These notes report only estimates from a machine-learned model of what the named methods would give, not calculations or measurements. Some random noise has been added.

Checked the estimated r2SCAN best-site segregation energy (interface minus semiconductor interior) for an extra Fe atom between lattice sites at the interface that Ge (110) forms with Cu (fcc) (remark: an idealized interface) and got -1.8 eV.
The estimated r2SCAN data give the dopant segregation energy (best interface site relative to the semiconductor interior, negative if the interface is preferred) for Al on a host lattice site at an interface site in the Au/Ge (100) stack (remark: an idealized interface) as -0.3 eV.
Estimated r2SCAN puts the dopant segregation energy for Au at an interstitial site placed at the TaRh3 (relaxed from COD 1537859)-on-Si (100) interface (remark: an idealized interface) at about -1.5 eV.
Going by estimated r2SCAN, the segregation energy (minimum dopant energy over interface sites minus its energy within the semiconductor) for Cu at an interstitial site at the junction of ZrGe and Ge (100) (remark: an idealized interface) should be -1.9 eV.
Property: bulk-to-interface segregation energy; system: a single vanadium interstitial at the junction of SrGe and Si (110) (remark: an idealized interface); estimated r2SCAN value: about -1.5 eV.
Checked the estimated r2SCAN segregation energy (best interface site versus semiconductor bulk, negative values favour pile-up) for B at a site normally held by Si at the junction of ZrSi and Si (110) (remark: an idealized interface) and got -0.9 eV.
In the estimated r2SCAN description of the N interstitial at the interface of Si (111) with an overlayer of NiGa (CsCl type) (remark: an idealized interface), the interface segregation energy is about -1.89 eV.
At the estimated r2SCAN level, the segregation energy (dopant energy at the best interface site minus that inside the semiconductor) for the Pd interstitial at the interface that Si (110) forms with ScGe (CrB type) (remark: an idealized interface) is -1.8 eV.
When the S_Si substitutional defect at the interface of C49-TiSi2 on SiGe (100) (remark: an idealized interface) is treated with estimated r2SCAN, the segregation energy (energy change on moving the dopant from inside the semiconductor to its most stable interface site) is -3.8 eV.
Modelling substitutional B on the Si site where Mo2C (ζ-Fe2N type) meets SiGe (100) (remark: an idealized interface) with estimated r2SCAN, one finds that the solute segregation energy (energy with the dopant at its preferred interface site less that with it in the semiconductor) is -0.9 eV.
In estimated r2SCAN, the segregation energy (energy change on moving the dopant from inside the semiconductor to its most stable interface site) associated with Te on a host lattice site at an interface site in the YGa6 (relaxed from COD 1523759)/Si (100) stack (remark: an idealized interface) is -1.60 eV.
This section concerns Sn substituting for Ge at the Ge (100) face beneath a layer of Ca (remark: an idealized interface), whose dopant segregation energy (positive if the dopant prefers the semiconductor interior to every interface site) in estimated r2SCAN is about -0.4 eV.
The predicted interface segregation energy for an interface between Sn and Si (100) containing a single Fe interstitial (remark: an idealized interface), using estimated r2SCAN, is -1.2 eV.
